At the ML-r2SCAN meta-GGA level, CdGa2Se2S2 (P1, #1) shows a largest squared thickness coupling factor of 0.86 %.
At the ML-r2SCAN+rVV10 and r2SCAN level, CsY5S8 (F-43m, #216) shows a largest squared thickness coupling factor of 0.11 %.
At the ML-r2SCAN meta-GGA level, Na3BeGaSi2O8 (P21212, #18) shows a largest squared thickness coupling factor of 0.03 %.
According to ML-r2SCAN meta-GGA, Ga3AlN4 (Cm, #8) has a largest squared thickness coupling factor of 2.29 %.
According to ML-r2SCAN meta-GGA, CaGaAlO4 (P4122) has a largest squared thickness coupling factor of 0.05 %.
At the ML-r2SCAN meta-GGA level, AlPS3 (Pna21, #33) shows a largest squared thickness coupling factor of 0.66 %.
According to ML-r2SCAN+U and HSE06, AgCoRhF6 (P312) has a largest squared thickness coupling factor of 0.18 %.
According to ML-r2SCAN meta-GGA, Pr3Si6N11 (P4bm) has a largest squared thickness coupling factor of 6.60 %.
At the ML-r2SCAN and HSE06 level, Y3VGaGe3S10 (Cm, #8) shows a largest squared thickness coupling factor of 2.30 %.
According to ML-r2SCAN meta-GGA, Ag2ZnRb2S5 (Cm, #8) has a largest squared thickness coupling factor of 1.42 %.
At the ML-r2SCAN meta-GGA level, Cu2InGaS4 (I-42m, #121) shows a largest squared thickness coupling factor of 0.35 %.
At the ML-r2SCAN meta-GGA level, Cd(OH)Cl (P212121) shows a largest squared thickness coupling factor of 1.06 %.
At the ML-r2SCAN+U and HSE06 level, Be3Mn4Si3O12Se (P-43n) shows a largest squared thickness coupling factor of 0.35 %.
At the ML-r2SCAN meta-GGA level, La2GeWO8 (I-4, #82) shows a largest squared thickness coupling factor of 3.05 %.
According to ML-r2SCAN+rVV10 and PBEsol+U, Tl2MnSnS4 (I-42m, #121) has a largest squared thickness coupling factor of 0.87 %.
At the ML-r2SCAN meta-GGA level, HfZr3Sb8Pd4Pt8 (I-42d, #122) shows a largest squared thickness coupling factor of 0.06 %.
According to ML-r2SCAN and HSE06, Ag2CoSnS4 (I-4, #82) has a largest squared thickness coupling factor of 1.19 %.
At the ML-r2SCAN+rVV10 and r2SCAN level, CaCd2ZnO4 (I-4, #82) shows a largest squared thickness coupling factor of 9.72 %.
At the ML-r2SCAN+U and HSE06 level, SrCrHgMo2O10 (Aea2) shows a largest squared thickness coupling factor of 1.98 %.
According to ML-r2SCAN meta-GGA, CuInSiSe4 (I-4) has a largest squared thickness coupling factor of 0.68 %.
According to ML-r2SCAN meta-GGA, GdSiBO5 (P31, #144) has a largest squared thickness coupling factor of 0.67 %.
According to ML-r2SCAN meta-GGA, KCa(CO3)F (P-6c2, #188) has a largest squared thickness coupling factor of 0.50 %.
According to ML-r2SCAN meta-GGA, Zn4As6N12Se (I-43m) has a largest squared thickness coupling factor of 0.09 %.
According to ML-r2SCAN+rVV10 and r2SCAN, MgTeAsP (I212121) has a largest squared thickness coupling factor of 0.16 %.
At the ML-r2SCAN meta-GGA level, Na5Tb4C4O16F (I-4, #82) shows a largest squared thickness coupling factor of 0.36 %.
According to ML-r2SCAN+U and HSE06, Zr2Fe2O7 (P1, #1) has a largest squared thickness coupling factor of 2.69 %.
At the ML-r2SCAN meta-GGA level, Co2CdSiSe3S (Cm, #8) shows a largest squared thickness coupling factor of 0.41 %.
At the ML-r2SCAN+U and HSE06 level, Mn5SiNiSnO14 (R3) shows a largest squared thickness coupling factor of 0.50 %.
According to ML-r2SCAN meta-GGA, HfMo2O7 (P21, #4) has a largest squared thickness coupling factor of 2.16 %.
According to ML-r2SCAN meta-GGA, In2Ga2AsP3 (C2, #5) has a largest squared thickness coupling factor of 0.04 %.
According to ML-r2SCAN meta-GGA, Rb2Ti2GaBO8 (P3) has a largest squared thickness coupling factor of 1.91 %.
At the ML-r2SCAN meta-GGA level, Ba2Si5N8 (Pmn21, #31) shows a largest squared thickness coupling factor of 0.02 %.